Learned estimates of DFT results (not simulated directly).

[an ML model of a dielectric-dependent hybrid + SOC] β-AlIn₀.₂₅Ga₀.₇₅O₃/β-Al₁.₅In₀.₅O₃ heterojunction on a (001) β-Ga₂O₃ substrate (remark: this method failed a lab check): valence-band edge of β-AlIn₀.₂₅Ga₀.₇₅O₃ above that of β-Al₁.₅In₀.₅O₃ = 0.12 eV
[an ML model of a dielectric-dependent hybrid + SOC] NaNbO₃/KTa₀.₅Nb₀.₅O₃ heterojunction on a (001) CaSnO₃ substrate (remark: this method failed a lab check): valence-band edge of NaNbO₃ above that of KTa₀.₅Nb₀.₅O₃ = 0.05 eV
[an ML model of a dielectric-dependent hybrid + SOC] PbZrO3/KNbO3 on PbZrO3(001) (remark: this method failed a lab check): valence-band edge of PbZrO₃ above that of KNbO₃ = 0.47 eV
[an ML model of a dielectric-dependent hybrid + SOC] YScO₃/Sr₀.₅Pb₀.₅TiO₃ heterojunction on a (001) SrTiO₃ substrate (remark: this method failed a lab check): valence-band edge of YScO₃ above that of Sr₀.₅Pb₀.₅TiO₃ = -1.09 eV